Approximate values from a learned model for materials that may not exist (not simulated directly).

Calculations on Lu0.6Al0.4O1.5 glass with ML-r2SCAN with HSE06's shift (remark: a learned potential made the glass; this method failed a lab check) yield an estimated Tauc gap of 5.34 eV.

With ML-r2SCAN with HSE06's shift, we obtain for Si0.76P0.18Ge0.06O2.09 glass (remark: a learned potential made the glass; this method failed a lab check) an estimated Tauc gap of 6.60 eV.

With ML-r2SCAN with HSE06's shift, we obtain for amorphous Ge64Zr36 oxide (remark: a learned potential made the glass; this method failed a lab check) an estimated Tauc gap of 5.10 eV.

With ML-r2SCAN with HSE06's shift, we obtain for lanthanum barium aluminum strontium oxynitride glass (Ba/(La+Ba+Al+Sr) = 0.22, Al/(La+Ba+Al+Sr) = 0.14, Sr/(La+Ba+Al+Sr) = 0.12, N/(N+O) = 0.44) (remark: a learned potential made the glass; this method failed a lab check) an estimated Tauc gap of 2.65 eV.

Calculations on amorphous Si41B20Al21Ti18 oxide with ML-r2SCAN with HSE06's shift (remark: a learned potential made the glass; this method failed a lab check) yield an estimated Tauc gap of 4.61 eV.

With ML-r2SCAN with HSE06's shift, we obtain for La0.41Hf0.39Al0.15Y0.05O1.7 glass (remark: a learned potential made the glass; this method failed a lab check) an estimated Tauc gap of 5.52 eV.

With ML-r2SCAN with HSE06's shift, we obtain for Ag0.26Si0.31Se0.43 glass (remark: a learned potential made the glass; this method failed a lab check) an estimated Tauc gap of 1.29 eV.

With ML-r2SCAN with HSE06's shift, we obtain for Ge0.3Te0.24Se0.46 glass (remark: a learned potential made the glass; this method failed a lab check) an estimated Tauc gap of 1.07 eV.